Fm-3m SrF2(110) on R-3m AgScO2(0001), fit 3 was studied in ML-r2SCAN+rVV10 with HSE06 band edges, where its valence band offset Ev(SrF2) − Ev(AgScO2) equals -4.22 eV.
Within ML-r2SCAN with HSE06 band edges, a LaZn5/CdZnTe2 (001) Schottky contact (remark: this method failed a lab check) is found to have an n-SBH of 0.31 eV.
Within ML-r2SCAN+rVV10, Mg2CdZnS4 (I-42m) (at 300 K) is found to have a κL (isotopically pure) of 10.5 W m-1 K-1.
Within ML-DFT (r2SCAN), an amorphous SiO2/HfO2 gate stack with 75% Ba–25% Gd oxide dipole layer (remark: a learned potential made the glass; this method failed a lab check; the HfO2 is largely crystalline) is found to have a gate threshold voltage shift of -1.159 V.